A fitted model's guesses for real and hypothetical materials (not first-principles results)

## rhombohedral ScNiO<sub>2</sub> (space group R-3m), substitutional nitrogen impurity at the oxygen site
an ML model of the study of a defect (r²SCAN, against HSE06's band edges, with one trapped carrier's self-interaction removed) results
remark: further charges may be stable
E<sub>form</sub> (mid-gap Fermi level, growth conditions favoring the defect): 2.26 eV

## monoclinic PuU<sub>2</sub>Na<sub>3</sub>S<sub>6</sub> (space group C2/m)
ML-DFT (r2SCAN) results
predicted energy band gap: 0.00 eV

## Sc3Cu2AgO7 (space group P-1)
ML-r²SCAN+U results
remark: without LO-TO splitting
top zone-centre optical mode: 648 cm-1

## melt-quenched amorphous Hf<sub>24.5</sub>Y<sub>8.9</sub>Zr<sub>3.7</sub>O<sub>49</sub>N<sub>13.8</sub>
ML-DFT (r2SCAN) results
remark: a learned potential made the glass
dielectric constant κ (static): 21.9